Estimates, from a fitted model

# ML-estimated enthalpy of formation ΔH_f [eV/atom]; ML-estimated average atomic volume [Å³]
Np2Ho6I9: -1.33, 34
Np0.95In1.05: -0.31, 26
Np2Te5: -1.01, 29
UInCo4: -0.17, 14.3
AcIO: -3.09, 27
GaEuPo3O9: -1.80, 14.4
Y2.9Th0.1Fe5O12: -2.60, 11.9
As2NbPu: -1.00, 20
PaI4: -1.15, 40
ThTe2: -1.40, 31
URh2O6 (C2/m): -2.00, 11.7
Nd3Pu2V3O16: -3.25, 14.2
Ag2O7U2: -2.43, 14.6
NpI5: -0.87, 42
Rb12Th6K2O15Cl8: -2.83, 24
Np0.96Pu0.04O2: -3.74, 13.4
AmBr3 (#148): -1.99, 30
MgTh: -0.06, 29
Mo2U (#164): 0.03, 18.6
U1.21Ti1.79O6: -3.48, 12.5
PdAc3Br4Cl9: -2.05, 30
PoSe2: -0.07, 29
PaIr5: -0.57, 16.3
VTh2N3: -1.69, 14.5